Compound, Space group, Case, Method, Remark, Result
V2AlC deposited on GaN(10-10), -, -, ML-r2SCAN with HSE06 band edges, this method failed a lab check, electron barrier 0.73 eV
Y4Ti4V3Co10Pt3, #38, -, "ML-r2SCAN, quasi-harmonic to first order", -, mean linear thermal expansion at 300 K by r2SCAN 9.6 10⁻⁶/K
Hg0.625Mg0.375S0.8125Se0.1875/In0.1875Al0.0625Ga0.75As on GaAs(001), -, -, ML-HSE06 + spin-orbit coupling, this method failed a lab check, electron barrier from the first layer into the second 0.71 eV
HfBe3, #166, (11-20)-oriented surface, ML-r2SCAN+rVV10, -, surface energy 2.79 J/m2